Surrogate-model predictions

With ML-HSE06 hybrid DFT, we obtain for the Mo-H pair (Mo_Sc–H_i) in C-type scandium oxide (remark: shallow levels aren't counted) a (−/2−) charge transition level above the VBM of 5.34 eV.
Calculations on Ti on Al's site next to interstitial Cu in alpha-Al2O3 in R-3c with ML-predicted HSE06 hybrid DFT (remark: shallow levels aren't counted) yield a (4+/3+) charge transition level above the VBM of 0.36 eV.
With estimated HSE06 hybrid DFT, we obtain for the Be-Mn pair (Be_In–Mn_i) in IGZO in P2/m (ordered arrangement of the alloy atoms) a binding energy (positive if bound) for neutral pair from neutral constituents of 3.33 eV.
With ML-estimated HSE06 hybrid DFT, we obtain for the Nb-Nb pair (Nb_B–Nb_B) in cubic boron nitride a binding energy (positive if bound) for Nb_B^{••} + Nb_B^{••} -> (Nb_B–Nb_B)^{••••} of -1.85 eV.
Calculations on the S-Sr pair (S_O–Sr_Ga) in β-gallium oxide in C2/m with estimated HSE06 hybrid DFT (remark: shallow levels aren't counted) yield a (3+/+) charge transition level below the CBM of 2.49 eV.
Calculations on O on N's site next to Sb on Al's site in wurtzite AlN in P63mc with estimated HSE06 hybrid DFT (remark: shallow levels aren't counted) yield a (−/3−) charge transition level above the VBM of 5.56 eV.
With ML-estimated HSE06 hybrid DFT, we obtain for the Zn-vacancy pair (Zn_Ge–Va_Ge) in diamond-cubic germanium a binding energy (positive if bound) for neutral pair from neutral constituents of 1.34 eV.
With surrogate HSE06 hybrid DFT, we obtain for the La-Na pair (La_In–Na_In) in c-indium oxide a binding energy (positive if bound) for La_In^{×} + Na_In′′ -> (La_In–Na_In)′′ of 0.12 eV.